# Learned estimates of DFT results for known or invented materials

- hexagonal calcium telluride (CaTe) (No. 194), (10-10)-oriented surface, from the bulk band edges: ML-HSE06 hybrid DFT ionization potential 5.28 eV
- trigonal InSbSeS2 (No. 156), (0001)-oriented surface, from the bulk band edges: ML-HSE06 hybrid DFT ionization potential 6.05 eV